formula; symmetry; system; method; remark; result
Co3Ga4; P4/mmm; (110) surface; ML-r²SCAN; -; work function 4.72 eV
TiAl (101)/YAlO₃ (010); -; -; ML-r²SCAN+rVV10; this method failed a lab check; work of separation 2.57 J/m²
Ru (0001)/VB (111); -; -; ML-r²SCAN+rVV10; this method failed a lab check; work of separation 5.41 J/m²
MgP₄; P2₁/c; P vacancy; ML-DD-RSH-CAM; further charges may be stable; transition level above valence band (+1/0) 0.69 eV
Cs3HSe2O8; P-1; -; ML-r²SCAN; -; hole mass 22.5 m_e
HfCa₂SiO₆; P2₁/c; -; ML-HSE06; -; electronic permittivity 3.69
BeGa2GeN4; I-4; (110) surface; ML-r²SCAN; -; surface energy 2.24 J/m2
ThAl₂BaO₆; P1̄; (110) surface plane; ML-r²SCAN+U; -; ionization energy 5.65 eV